ML-HSE06+SOC predicts that MgSe/In0.75Al0.25P on InAs(001) (remark: this method failed a lab check) has a valence-band offset (MgSe minus In0.75Al0.25P) of -1.32 eV.

ML-r2SCAN+rVV10 predicts that Cu2S (space group P43212) has a Tr(κL)/3 of the isotopically pure material at room temperature (BTE, r2SCAN functional) of 1.22 W/m-K.

ML-r2SCAN predicts that Na3NdO6Y2 (space group P2_1/c) has an E_f of -2.96 eV atom⁻¹.

ML-r2SCAN with HSE06's shift gives a-W0.71Ca0.29O2.42 (remark: a learned potential made the glass; this method failed a lab check) an estimated E_Tauc of 4.41 eV.

ML-HSE06 gives C17H15N7O (space group P-1) an electronic part of the relative permittivity (εel) of 2.97.

ML-r2SCAN gives the SiGe(001)–PdTe2 interface a specific interfacial energy of 0.54 J/m^2.

ML-r2SCAN+rVV10 predicts that a-Sn0.5Hf0.25Zn0.17Si0.08O1.83 (remark: a learned potential made the glass) has a formation energy relative to the pure elements of -2.33 eV atom⁻¹.

ML-r2SCAN+rVV10 with HSE06 band edges gives a hexagonal AlN(11-20)/palmierite-type Ba3V2O8(0001) junction a valence-band offset (AlN minus Ba3V2O8) of 2.21 eV.

ML-r2SCAN gives an Al2O13Si2Ti3(2-1-12) slab (space group P312) an E_surf of 1.19 J/m^2.

ML-r2SCAN+U gives MnO8Sn2Ta (space group Cmmm) (remark: without LO-TO splitting) a highest-frequency Γ mode without LO–TO splitting of 818 cm-1.

ML-r2SCAN predicts that HgPoS2 (space group R-3m) has a bulk modulus K of 39.4 GPa.

ML-r2SCAN with HSE06 band edges gives Ga at the Ge position in Al2GeP4Zn (space group I-4) (in the growth limit that most favours this defect) (remark: further charges may be stable) an energy of defect formation with the Fermi level at the gap centre of 0.15 eV.